Machine-learning estimates, not calculations

Task: estimate the ML-estimated r²SCAN+rVV10 result for GaS(0001) [P63/mmc] with a Pr(0001) [P63/mmc] overlayer (remark: this method failed a lab check: work of separation).
Answer: ideal work of separation (W_sep) 1.52 J m-2

Q: What does ML-estimated r²SCAN+rVV10 give for Fm-3m Li2S(110) on I-42m Ag2ZnSnS4(001)?
A: The ideal work of separation (W_sep) is 0.6 J m-2.

Task: estimate the ML-estimated r²SCAN+rVV10 result for FeF2(001) [P42/mnm] with a NbP(001) [I41md] overlayer (remark: this method failed a lab check: work of separation).
Answer: ideal work of separation (W_sep) 2.55 J m-2

Q: What does ML-estimated r²SCAN+rVV10 give for Mg2Sn(110) [Fm-3m] with a Nb4O5(100) [P42/nmc] overlayer (remark: this method failed a lab check: work of separation)?
A: The ideal work of separation (W_sep) is 2.02 J m-2.

Task: estimate the ML-estimated r²SCAN+rVV10 result for Sc(0001) on Si-ended RuSi(111) (caesium chloride structure) (remark: this method has passed no lab check, and failed one on pairs that react).
Answer: separation work 3.86 J m-2

Task: estimate the ML-estimated r²SCAN+rVV10 result for P63/mmc Cr2AlC(10-10) on Pm-3m ThRh3(100).
Answer: ideal work of separation (W_sep) 3.21 J m-2

Q: What does ML-estimated r²SCAN+rVV10 give for Ba3SiO5(001) [I4/mcm] with an AlN(11-20) [P63mc] overlayer?
A: The ideal work of separation (W_sep) is 1.34 J m-2.

Task: estimate the ML-estimated r²SCAN+rVV10 result for Ni(001) on InTaO4(−111) (wolframite structure) (remark: this method failed a lab check: a work of adhesion's change between two substrates).
Answer: separation work 1.82 J m-2

Q: What does ML-estimated r²SCAN+rVV10 give for Sr3Ti2O7(001) [I4/mmm] with a CuBSe2(101) [I-42d] overlayer?
A: The ideal work of separation (W_sep) is 0.65 J m-2.

Q: What does ML-estimated r²SCAN+rVV10 give for LaH2(111) [Fm-3m] with a Bi3Se4(0001) [R-3m] overlayer?
A: The ideal work of separation (W_sep) is 1.94 J m-2.

Q: What does ML-estimated r²SCAN+rVV10 give for P-3m1 PtTe2(0001) on I-42d SiO2(001) (remark: this method failed a lab check: work of separation)?
A: The ideal work of separation (W_sep) is 0.58 J m-2.

Task: estimate the ML-estimated r²SCAN+rVV10 result for P4/mmm BaNb7O9(001) on Fm-3m Au(111).
Answer: ideal work of separation (W_sep) 1.36 J m-2